Estimated by a model fitted to DFT

With estimated r²SCAN+rVV10, we obtain for I41md NbP(101) on P-1 In4Sn3O12(001) (remark: this method failed a lab check: work of separation) a work of separation per unit area of 2.22 J m-2.